Neural-network predictions.

crystal	symmetry	system	method	result
Ba₃NiO₄	#62	temperature: 300	ML-r²SCAN+rVV10	average LTC at 300 K excluding isotope scattering, from r2SCAN Boltzmann transport calculations 1.5 W/(m·K)
Sr₂BAs₂F	#62	at 300 kelvin	ML-r2SCAN	lattice thermal conductivity without isotope scattering 3.1 W/(m·K)
BeAl₂C₂	#11	at 300 kelvin	ML-r2SCAN	lattice thermal conductivity without isotope scattering 27 W/(m·K)
Ba₂Sr₂Mg₂Sn₉O₂₄	#2	temperature: 300	ML-r2SCAN	average LTC at 300 K excluding isotope scattering, from r2SCAN Boltzmann transport calculations 4 W/(m·K)
K₂PaCuAgTe₄	#15	at 300 kelvin	ML-r²SCAN+rVV10	lattice thermal conductivity without isotope scattering 0.8 W/(m·K)
TaV₃O₄(PO₄)₄	#79	at 300 kelvin	ML-r²SCAN+U	lattice thermal conductivity without isotope scattering 2.7 W/(m·K)
KTl₂ZnF₅	#71	-	ML-r2SCAN	average LTC at 300 K excluding isotope scattering, from r2SCAN Boltzmann transport calculations 0.8 W/(m·K)
KYMg₄S₆	#166	temperature: 300	ML-r2SCAN	average LTC at 300 K excluding isotope scattering, from r2SCAN Boltzmann transport calculations 10 W/(m·K)
ZrSi2I2	C2/m	at 300 K	ML-r²SCAN+rVV10	lattice thermal conductivity without isotope scattering 7 W/(m·K)
Cs₂BiSb	#14	at 300 kelvin	ML-r2SCAN	lattice thermal conductivity without isotope scattering 0.27 W/(m·K)
ThHf₃O₈	#2	at 300 kelvin	ML-r2SCAN	lattice thermal conductivity without isotope scattering 4 W/(m·K)
V₃In₄Ge₄PO₂₄	#2	temperature: 300	ML-r2SCAN	average LTC at 300 K excluding isotope scattering, from r2SCAN Boltzmann transport calculations 4 W/(m·K)
Mn2P3O10	P-1	at 300 K	ML-r²SCAN+U	lattice thermal conductivity without isotope scattering 2.0 W/(m·K)
Cs₂Cu₂GeO₄	#70	at 300 kelvin	ML-r²SCAN+U	lattice thermal conductivity without isotope scattering 1.1 W/(m·K)
Y2VInO7	F23	at 300 K	ML-r2SCAN	lattice thermal conductivity without isotope scattering 2.0 W/(m·K)
Zn₃V₂Si₄O₁₄	#15	at 300 kelvin	ML-r²SCAN+U	lattice thermal conductivity without isotope scattering 4 W/(m·K)
SiTeS	#14	at 300 kelvin	ML-r2SCAN	lattice thermal conductivity without isotope scattering 1.8 W/(m·K)
GaGe₂As	#122	-	ML-r²SCAN+rVV10	average LTC at 300 K excluding isotope scattering, from r2SCAN Boltzmann transport calculations 31 W/(m·K)
SrCaYBiO₆	#7	-	ML-r2SCAN	average LTC at 300 K excluding isotope scattering, from r2SCAN Boltzmann transport calculations 2.7 W/(m·K)
In₃Hg₃GeAs₃S₅	#7	temperature: 300	ML-r²SCAN+rVV10	average LTC at 300 K excluding isotope scattering, from r2SCAN Boltzmann transport calculations 0.6 W/(m·K)
SnAs₂O₇	#2	at 300 kelvin	ML-r2SCAN	lattice thermal conductivity without isotope scattering 4 W/(m·K)
NiAl2SnO6	R3	at 300 K	ML-r²SCAN+U	lattice thermal conductivity without isotope scattering 16 W/(m·K)
Be₃Ag₆Sn₃Se₄S₈	#8	at 300 kelvin	ML-r²SCAN+rVV10	lattice thermal conductivity without isotope scattering 0.5 W/(m·K)
Nd₄O₅Se	#164	-	ML-r2SCAN	average LTC at 300 K excluding isotope scattering, from r2SCAN Boltzmann transport calculations 6 W/(m·K)
LaGd(BO₃)₂	#5	at 300 kelvin	ML-r2SCAN	lattice thermal conductivity without isotope scattering 2.7 W/(m·K)
Y(OH)₂Cl	#11	at 300 kelvin	ML-r2SCAN	lattice thermal conductivity without isotope scattering 5 W/(m·K)
LiZr₆BCl₁₂	#148	at 300 kelvin	ML-r²SCAN+rVV10	lattice thermal conductivity without isotope scattering 1.9 W/(m·K)
CuBi29Te21S23	Pmn21	at 300 K	ML-r²SCAN+rVV10	lattice thermal conductivity without isotope scattering 0.9 W/(m·K)
Ba₆SiO₈	#62	-	ML-r2SCAN	average LTC at 300 K excluding isotope scattering, from r2SCAN Boltzmann transport calculations 1.1 W/(m·K)
AgCdInS₃	#2	at 300 kelvin	ML-r²SCAN+rVV10	lattice thermal conductivity without isotope scattering 0.9 W/(m·K)
BaSrMn2O6	P63/mmc	at 300 K	ML-r²SCAN+U	lattice thermal conductivity without isotope scattering 5 W/(m·K)
ordered Mg₀.₇₅Hg₀.₂₅Te	#163	-	ML-r²SCAN+rVV10	average LTC at 300 K excluding isotope scattering, from r2SCAN Boltzmann transport calculations 1.1 W/(m·K)